Provenance: each value below was estimated by a machine-learned model emulating the named method, and none was calculated or measured. Some random noise has been added.

Here the relaxed interfacial work of separation for Pd(111) in contact with Mo2C(111) across an interface containing 11.2 N atoms per square nanometre (remark: this method has passed no lab check, and failed one on pairs that react) is given by estimated r2SCAN+rVV10 as 2.0 J/m2.
The estimated r²SCAN functional places the separation energy per unit area (after relaxation, impurity kept on the side that minimizes the energy) for a layer of Pt(111) on a substrate of La-terminated La2SiO5(010) with 0.60 ML of F sandwiched between them (remark: not checked against measurements) at about 0.65 J/m2.
In the estimated r²SCAN description of a layer of TiN(001) on a substrate of TaSi2(10-11) with 1.1e15 atoms/cm² of Al sandwiched between them (remark: not checked against measurements), the work of separation (relaxed, with the impurity staying on whichever surface gives the lower energy) is 0.9 J/m2.
Here the work of separation for the interface between Bi(0001) and YOF(0001) containing F at 1.57 monolayer coverage (remark: not checked against measurements) is given by estimated r²SCAN as 0.4 J/m2.
In the case of Ni(111) in contact with BaF2(111) across an interface containing N impurities at 1.2e15 cm⁻² (remark: this method failed a lab check: a work of adhesion's change between two substrates), the relaxed interfacial work of separation from estimated r2SCAN+rVV10 is 0.3 J/m2.
In the case of the W(110)-on-LaPO4(010) interface carrying 4.6 atoms of Mg per square nanometre (remark: this method failed a lab check: a work of adhesion's change between two substrates), the work of separation (relaxed separated slabs minus the joined interface, per unit area, with the impurity on its preferred side) from estimated r2SCAN+rVV10 is about 1.4 J/m2.
The predicted relaxed work of adhesion for the Cr(110)/baddeleyite-type ZrO2(111) stack with 12.1 S atoms per square nanometre between the layers (remark: this method failed a lab check: a work of adhesion's change between two substrates), using estimated r2SCAN+rVV10, is 0.35 J/m2.
Within the estimated r2SCAN+rVV10 approximation, the interfacial work of separation for Co(0001) deposited over 9.0e14 atoms/cm² of C on Sr-terminated SrHfO3(101) (remark: this method failed a lab check: a work of adhesion's change between two substrates) takes the value about 1.6 J/m2.
In estimated r²SCAN, the relaxed separation work (lower of the values for leaving the impurity on the film or on the substrate) associated with Ni(001) on RuO2(110) with Zr at 0.54 monolayer coverage trapped beneath the film (remark: not checked against measurements) is 2.32 J/m2.
For a layer of Ga(010) on a substrate of TaB(111) with O impurities at 8.0e14 cm⁻² sandwiched between them (remark: this method has passed no lab check, and failed one on pairs that react), we find the estimated r2SCAN+rVV10 work of separation after relaxation to be about 1.6 J/m2.
We report the estimated r²SCAN work of separation for an interface holding S at 0.90 monolayer coverage between Sn(100) and Hf-terminated HfB2(0001) (remark: not checked against measurements) as 0.3 J/m2.
